{"formula": "amorphous S22Se78", "xc": "ML-r2SCAN", "remark": "a learned potential made the glass", "DC dielectric constant": 7.10}
{"formula": "Ir(111) on NbN(001)", "xc": "ML-r²SCAN+rVV10", "remark": "this method failed a lab check", "work of interfacial separation per unit area [J/m2]": 3.60}
{"formula": "B0.64Si0.36O1.35N0.22 glass", "xc": "ML-r2SCAN", "remark": "a learned potential made the glass", "DC dielectric constant": 3.88}
{"formula": "Zr4SiY", "sg": "C2/m", "xc": "ML-r2SCAN", "formation enthalpy [eV/atom]": -0.31}
{"formula": "SrRh2Ge4(110) surface", "sg": "I4/mmm", "xc": "ML-r2SCAN", "surface energy per unit area [J/m2]": 0.81}
{"formula": "interface of InP0.875Sb0.125 with GaAs0.0625Sb0.9375, pseudomorphic on ZnTe(001)", "xc": "ML-HSE06 + SOC", "remark": "this method failed a lab check", "valence band discontinuity ΔE_v (positive if higher in the first layer) [eV]": -0.64}
{"formula": "NaCaMnO4", "sg": "Pnma", "xc": "ML-r²SCAN+U", "m_e* [m_e]": 4.9}
{"formula": "4H-SiC/amorphous Si0.9P0.1Se2.05 interface", "xc": "ML-r²SCAN with hybrid band edges", "remark": "a learned potential made the glass; this method failed a lab check", "conduction band offset (CBO, barrier for electrons) [eV]": 1.25}
{"formula": "Mg12Si22Te66 glass", "xc": "ML-r2SCAN", "remark": "a learned potential made the glass", "ρ [g/cc]": 4.53}
{"formula": "25La2O3-26.2SiO2-26.2ZrO2-22.5HfO2 glass (mol%)", "xc": "ML-r²SCAN with HSE06's shift", "remark": "a learned potential made the glass; this method failed a lab check", "estimated Tauc bandgap E_g [eV]": 5.55}
{"formula": "Mo2S3 on H-terminated diamond(001)", "xc": "ML-r2SCAN", "specific interfacial energy [J/m2]": 1.04}
{"formula": "interface of Si0.0625Ge0.9375 with Si, pseudomorphic on InP(001)", "xc": "ML-HSE06 + SOC", "remark": "this method failed a lab check", "conduction band discontinuity ΔE_c (positive if higher in the second layer) [eV]": -0.43}
{"formula": "Cu(111) on Sn-ended CaSnO3(010) (orthorhombic perovskite structure)", "xc": "ML-r²SCAN+rVV10", "remark": "this method failed a lab check", "work of interfacial separation per unit area [J/m2]": 1.64}
{"formula": "Sc6VSb3As2O24", "sg": "I-4m2", "case": "neutral Sb vacancy (Vac_Sb), Sb-rich chemical potentials", "xc": "ML-r2SCAN", "formation energy E_f [eV]": 9.64}
{"formula": "BaAgPO4", "sg": "P21/c", "xc": "ML-r2SCAN", "m_e* [m_e]": 0.57}
{"formula": "75.8HfO2-21.7La2O3-2.5Sc2O3 glass (mol%)", "xc": "ML-r2SCAN", "remark": "a learned potential made the glass", "DC dielectric constant": 21.3}
{"formula": "BaCdAs2O7", "sg": "P4/ncc", "xc": "ML-HSE06", "estimated band gap [eV]": 4.46}
{"formula": "Cd3TeS2", "sg": "Fdd2", "case": "Sn atom occupying a Te lattice site (SnTe)", "xc": "ML-HSE06", "remark": "further charges may be stable", "acceptor ionization energy (0/-1) [eV]": 1.30}
{"formula": "Nb3Pt on Si(111)", "xc": "ML-r²SCAN with HSE06 band edges", "remark": "this method failed a lab check", "n-type Schottky barrier height [eV]": 0.42}
{"formula": "tetragonal SrTiN2(001) covered by cubic KCl(100)", "xc": "ML-r²SCAN+rVV10", "remark": "this method failed a lab check", "interface separation energy [J/m2]": 0.39}
{"formula": "La2SnTe4", "sg": "R-3m", "xc": "ML-r²SCAN+rVV10", "shear modulus μ [GPa]": 13.1}
{"formula": "Pb(111) on Ta-terminated TaB2(0001)", "xc": "ML-r²SCAN+rVV10", "remark": "this method failed a lab check", "work of interfacial separation per unit area [J/m2]": 2.72}
{"formula": "CaBiGaO5", "sg": "P21/c", "xc": "ML-r²SCAN+U", "formation enthalpy [eV/atom]": -1.95}
{"formula": "BaBeO2", "sg": "P3121", "xc": "ML-r²SCANh", "static k value": 12.1}